Machine-learning estimates for real and hypothetical materials:

compound & functional & remark & mean bond length [Å] \\
\hline
B$_{49}$Fe$_{40}$Ta$_{11}$ glass & ML-DFT-r2SCAN & a learned potential made the glass & 2.34 \\
ZrO$_{2}$-HfO$_{2}$-WO$_{3}$ glass (molar ratio 84:12:4) & ML-r2SCAN+rVV10 & a learned potential made the glass & 2.12 \\
amorphous Si59Ga32Se9 oxide & ML-r2SCAN+rVV10 & a learned potential made the glass & 1.71 \\
amorphous Si72Ti15B13 oxynitride with 46% N & ML-r2SCAN+rVV10 & a learned potential made the glass & 1.72 \\
S$_{54}$Si$_{33}$Te$_{9}$Sb$_{4}$ glass & ML-r2SCAN+rVV10 & a learned potential made the glass & 2.23 \\
non-crystalline La$_{91}$Ta$_{9}$ (ρ = 2.368 g/cm³) & ML-r2SCAN+rVV10 & a learned potential made the glass & 3.07 \\
Si$_{0.44}$Y$_{0.39}$Nb$_{0.17}$O$_{0.76}$N$_{0.76}$ glass & ML-r2SCAN+rVV10 & a learned potential made the glass & 2.09 \\
amorphous Fe80B11Co9 & ML-DFT-r2SCAN & a learned potential made the glass & 2.52 \\
ZrO$_{2}$-Al$_{2}$O$_{3}$ glass (molar ratio 93.6:6.4) & ML-r2SCAN+rVV10 & a learned potential made the glass & 2.10 \\
ZnO-SnO$_{2}$-MgO-Ga$_{2}$O$_{3}$ glass (molar ratio 76.7:12.4:7.3:3.6) & ML-r2SCAN+rVV10 & a learned potential made the glass & 1.99 \\
HfO$_{2}$-BaO-SiO$_{2}$ glass (molar ratio 66:25:9) & ML-r2SCAN+rVV10 & a learned potential made the glass & 2.29 \\
Se$_{59}$Ge$_{16}$P$_{14}$Sr$_{11}$ glass & ML-r2SCAN+rVV10 & a learned potential made the glass & 2.48 \\
Al$_{0.62}$Ca$_{0.24}$Zr$_{0.08}$Si$_{0.06}$O$_{0.87}$N$_{0.39}$ glass & ML-r2SCAN+rVV10 & a learned potential made the glass & 2.03 \\
amorphous Ge42Ga33As9Te16 & ML-r2SCAN+rVV10 & a learned potential made the glass & 2.53 \\
amorphous As41Ge36In17Al6 oxide & ML-r2SCAN+rVV10 & a learned potential made the glass & 1.86 \\
Sb$_{53}$S$_{34}$Ge$_{13}$ glass & ML-r2SCAN+rVV10 & a learned potential made the glass & 2.63 \\